Task: estimate the ML-r2SCAN result for the (100) surface of intermetallic FeGa₄Al [I4/mcm].
Answer: work function Φ 4.28 eV

Q: What does ML-r2SCAN with HSE06 band edges give for Cl substituting for O (Cl(O)) in copper scandium oxide [P6₃/mmc] (in the growth that favours it most) (remark: further charges may be stable)?
A: The formation energy with the Fermi level at midgap is 2.86 eV.

Q: What does ML-r2SCAN+rVV10 give for Os(0001) on top of TaN-terminated TaN(101̄1) (tungsten carbide structure) (remark: this method failed a lab check)?
A: The ideal work of separation is 4.18 J m⁻².

Q: What does ML-r2SCAN give for CaZr4N6 [Cmcm]?
A: The low-frequency dielectric constant is 45.2.

Task: estimate the ML-r2SCAN+rVV10 result for LaGe₂Se [Cmcm].
Answer: plasma frequency 4.20 eV

Task: estimate the ML-r2SCAN result for Co₆₆Zr₁₂B₄P₁₈ amorphous alloy (remark: a learned potential made the glass).
Answer: dens. 7.75 g/cc

Q: What does ML-r2SCAN give for HfIr3 on InP(110)?
A: The interfacial energy per unit area (γ_int) is 0.57 J m⁻².

Task: estimate the ML-r2SCAN result for the (022̄1) surface of Nb₃Cu₃B₆Ir [R3̄m].
Answer: work function Φ 4.55 eV

Q: What does ML-r2SCAN+U give for Co₃ZrO₅ (cobalt zirconium oxide) [P2₁/c]?
A: The shear modulus G is 61 GPa.

Task: estimate the ML-r2SCAN+rVV10 result for a-In₁₁Ge₁₆Sb₂₇Se₄₆ (remark: a learned potential made the glass).
Answer: formation energy per atom -0.19 eV atom⁻¹

Q: What does ML-r2SCAN give for amorphous Hf75P16Y9 oxynitride with 15% N (remark: a learned potential made the glass)?
A: The ε(0) is 17.2.

Task: estimate the ML-r2SCAN result for Sb3Zn on amorphous HfO2 (remark: a learned potential made the glass).
Answer: work per unit area to separate the interface without relaxation 0.50 J m⁻²